Output of a DFT surrogate for known or invented materials (not simulated directly)

ML-r2SCAN+rVV10 run on a-As22Sb53Te25 (remark: a learned potential made the glass) finished: mass density (ρ) = 5.93 g/cc